Source of all values: a machine-learned model estimating the named method's output, not calculations or measurements. Some random noise has been added.

The estimated HSE06 hybrid DFT result for the incremental binding energy (separate cluster and interstitial minus the combined complex, all neutral) of the defect in diamond cubic Si (Fd-3m) made by adding one F atom in an interstitial position to a vacant site bordered by two Se in substitutional positions is 2.9 eV.
With the estimated HSE06 hybrid DFT functional, the binding energy of the complex (energy cost of separating the pair) for neutral defects for a Fe dopant on a Ge site complexed with an Y dopant on a Ge site in zincblende Si0.5Ge0.5 (No. 216, alloy in an ordered configuration) works out to 1.4 eV.
Density functional theory with estimated HSE06 hybrid DFT puts the sequential binding energy (energy with which the preformed neutral cluster holds one further neutral interstitial) for Ag at an interstitial site attached to a vacancy with four P on neighbouring lattice sites in elemental silicon at 4.1 eV.
The table lists the estimated HSE06 hybrid DFT trap binding energy (last interstitial only, all species neutral, positive if trapped) for Ge containing the Cr_i defect attached to a complex of one vacancy and four Al on adjoining lattice sites as about 2.34 eV.
Checked the estimated HSE06 hybrid DFT binding energy of the added interstitial for a dopant-vacancy complex of composition Ge3V in silicon-I after capturing a single Cl interstitial (remark: all defects neutral) and got 3.8 eV.
We consider the Ta–Sn complex (Ta_i–Sn_Ge) in zinc-blende SiGe (atomically ordered alloy), for which the estimated HSE06 hybrid DFT binding energy (positive if they attract) (between neutral defects) is 0.48 eV.
For the Eb (energy cost of separating the pair) for neutral defects of a N–O defect pair (Nᵢ–O_Si) in Si, estimated HSE06 hybrid DFT yields about 2.24 eV.
According to estimated HSE06 hybrid DFT, the total binding energy for a cluster of two As and one Zn substituted next to a vacancy in diamond-cubic germanium (#227) (remark: all defects neutral) equals 4.3 eV.
For the pair binding energy (neutral defects, positive means attraction) of the Cr-Co pair (Cr$_{\mathrm{Ge}}$–Co$_{\mathrm{i}}$) in zinc-blende SiGe (ordered alloy structure), estimated HSE06 hybrid DFT yields about 1.70 eV.
The estimated HSE06 hybrid DFT value of the incremental binding energy (separate cluster and interstitial minus the combined complex, all neutral) for one Ni atom in an interstitial position bound to a vacancy whose nearest neighbours include three As in diamond cubic Si (Fd-3m, #227) is 2.6 eV.
The estimated HSE06 hybrid DFT prediction for the E_b for neutral defects (positive = bound) of Br on Si's site next to interstitial H in diamond cubic Si (Fd-3m) is about 1.8 eV.
Going by estimated HSE06 hybrid DFT, the binding energy (energy cost of separating the pair) for neutral defects for the S–Ta complex (S_Ge–Ta_i) in zincblende Si0.5Ge0.5 (ordered alloy) should be 1.35 eV.
The incremental binding energy (separate cluster and interstitial minus the combined complex, all neutral) for Fe at an interstitial site attached to a vacancy whose nearest neighbours include four Se in diamond cubic Si, according to estimated HSE06 hybrid DFT, is 0.71 eV.
Within the estimated HSE06 hybrid DFT approximation, the binding energy (positive if they attract) (between neutral defects) for Hf on Ge's site next to interstitial Pd in diamond-cubic Ge (Fd-3m) takes the value 0.8 eV.
With exchange and correlation described by estimated HSE06 hybrid DFT, the complex binding energy for neutral defects (energy cost of separating the pair) for the complex formed by a substitutional calcium impurity and an iron interstitial in Ge is about 2.1 eV.
Turning to the Pt_i–Na_Si pair in silicon, the estimated HSE06 hybrid DFT binding energy of the complex (positive if bound) for neutral pair from neutral constituents amounts to 2.9 eV.
The estimated HSE06 hybrid DFT number for the binding energy E_b for neutral pair from neutral constituents (energy released on pairing) of the Ge_Si-Mg_Si complex in Si is 0.3 eV.
